# Learned estimates of DFT results for real and hypothetical materials

amorphous SnO2-Al2O3-WO3 (molar ratio 77.6:9.3:13.1) by ML-r²SCAN (remark: a learned potential made the glass) => static dielectric constant 13.7
amorphous Al2O3-La2O3-SrO (molar ratio 67.6:17.6:14.8) by ML-r²SCAN (remark: a learned potential made the glass) => static dielectric constant 11.9
amorphous Hf50Sc34Ta16 oxide by ML-r²SCAN (remark: a learned potential made the glass) => static dielectric constant 20.0
amorphous B55H45 at 1.820 g/cm³ by ML-r²SCAN (remark: a learned potential made the glass) => static dielectric constant 7.7
amorphous La93Na7 oxide by ML-r²SCAN (remark: a learned potential made the glass) => static dielectric constant 25.6
amorphous HfO2-SiO2-Al2O3 (molar ratio 54.9:41.5:3.6) by ML-r²SCAN (remark: a learned potential made the glass) => static dielectric constant 10.4
amorphous TiO2-Ta2O5-Al2O3-SiO2 (molar ratio 67.1:15.5:8.7:8.7) by ML-r²SCAN (remark: a learned potential made the glass) => static dielectric constant 19.5
amorphous Nb2O5-Ta2O5-TiO2-SiO2 (molar ratio 35.4:18.5:33.8:12.3) by ML-r²SCAN (remark: a learned potential made the glass) => static dielectric constant 20.8